LaGaTe2 (No. 10) by ML-r2SCAN+rVV10 => widest phonon gap 6 cm-1
fcc Pd(111)/monoclinic CuAl(001) interface by ML-r2SCAN+rVV10 => contact potential 1.1 eV